Approximate values from a learned model.

## NiP deposited on BAs(001)
ML-r2SCAN meta-GGA results
interfacial energy per unit area (γ_int): 1.08 J m⁻²

## LaPd5 deposited on F-terminated diamond(111)
ML-r2SCAN meta-GGA results
interfacial energy per unit area (γ_int): -4.67 J m⁻²

## CrF6Fr2I (I4/mmm, #139)
ML-HSE06 hybrid DFT results
predicted E_gap: 3.11 eV

## InO4P (P2_1/c, #14), substitutional W on the In site, growth conditions most conducive to defect formation
ML-r2SCAN with HSE06 band edges results
remark: further charges may be stable
midgap formation energy: 0.05 eV

## RbYTe2 (rubidium yttrium telluride) (R-3m, #166), neutral Te vacancy, at the Te-rich extreme
ML-r2SCAN+rVV10 results
E_f: 4.47 eV

## Rh3TlSb (rhodium thallium antimonide) (Pm-3m, #221), (210) surface
ML-r2SCAN meta-GGA results
specific surface energy: 1.27 J m⁻²

## junction between MgSSe (Se content 75%) and InP, (110) orientation, at the in-plane lattice constant of InP
ML-HSE06 with spin–orbit coupling results
remark: this method failed a lab check
barrier height for electrons going from MgS0.25Se0.75 to InP: -0.77 eV

## K0.5Ag0.5NbO3/LaGa0.5Sc0.5O3 on SrSnO3(001)
an ML model of a dielectric-dependent hybrid with spin–orbit coupling results
remark: this method failed a lab check
barrier height for holes going from K0.5Ag0.5NbO3 to LaGa0.5Sc0.5O3: 0.44 eV